# Neural-network predictions for possibly hypothetical materials

Os on AlGaAs2(110)
functional: ML-r²SCAN
interface energy E_int: 1.86 J/m²

W5Si3 on ZnSe(110)
functional: ML-r²SCAN
interface energy E_int: 1.79 J/m²

Rh2P on GaSb(110)
functional: ML-r²SCAN
interface energy E_int: 0.68 J/m²

ZrOs on ZnTe(001)
functional: ML-r²SCAN
interface energy E_int: 0.73 J/m²

ScIn3/Si(100) interface, with Se segregation
functional: ML-r²SCAN
interface energy E_int: 0.48 J/m²

V3Sn/ZnSe(001) interface
functional: ML-r²SCAN
interface energy E_int: 0.77 J/m²

Zr3Cu4Si2/c-BN(110) interface
functional: ML-r²SCAN
interface energy E_int: 3.09 J/m²

Pd2Ga on Si(110), with segregated Ir
functional: ML-r²SCAN
interface energy E_int: 0.18 J/m²

AuCu3/GaAs(110) interface
functional: ML-r²SCAN
interface energy E_int: 0.97 J/m²

Gd3Si5/Ge(111) interface
functional: ML-r²SCAN
interface energy E_int: -0.25 J/m²

TiZn3/AlN(10-10) interface
functional: ML-r²SCAN
interface energy E_int: 1.70 J/m²

GdB6/Si(110) interface, with O segregation
functional: ML-r²SCAN
interface energy E_int: -0.20 J/m²

ZrGa2/3C-SiC(110) interface
functional: ML-r²SCAN
interface energy E_int: 2.29 J/m²

PdH on InAlAs2(110)
functional: ML-r²SCAN
interface energy E_int: -0.19 J/m²

MoP/InP(100) interface
functional: ML-r²SCAN
interface energy E_int: 1.25 J/m²

Pt2Sn3/AlGaN2(0001) interface
functional: ML-r²SCAN
interface energy E_int: 1.54 J/m²

LaS/H-terminated diamond(100) interface
functional: ML-r²SCAN
interface energy E_int: 1.09 J/m²

Au3In/AlP(110) interface
functional: ML-r²SCAN
interface energy E_int: 0.63 J/m²

TiRu/α-Ga2O3(0001) interface
functional: ML-r²SCAN
interface energy E_int: -0.43 J/m²

Pt3Te4/AlN(000-1) interface
functional: ML-r²SCAN
interface energy E_int: 1.96 J/m²

ZrNi2Si2/InGaP2(110) interface
functional: ML-r²SCAN
interface energy E_int: 0.88 J/m²

RhSb/O-terminated diamond(100) interface
functional: ML-r²SCAN
interface energy E_int: -0.75 J/m²

LaPd5 on InGaAs2(110)
functional: ML-r²SCAN
interface energy E_int: -0.16 J/m²

TiSi2/AlP(110) interface
functional: ML-r²SCAN
interface energy E_int: 1.35 J/m²

ScAs/3C-SiC(110) interface
functional: ML-r²SCAN
interface energy E_int: 2.58 J/m²

LaSi on Cd2SeTe(001)
functional: ML-r²SCAN
interface energy E_int: -1.22 J/m²

Er3Si5 on InGaP2(001)
functional: ML-r²SCAN
interface energy E_int: -0.20 J/m²

CuAl on AlP(110)
functional: ML-r²SCAN
interface energy E_int: 1.28 J/m²

Nb3Pt/GaN(000-1) interface
functional: ML-r²SCAN
interface energy E_int: 0.90 J/m²

Au3Zn on H-terminated diamond(001)
functional: ML-r²SCAN
interface energy E_int: 0.79 J/m²

Ca3Au/4H-SiC(0001) interface
functional: ML-r²SCAN
interface energy E_int: 1.39 J/m²

TiPt3/CdTe(001) interface
functional: ML-r²SCAN
interface energy E_int: 0.96 J/m²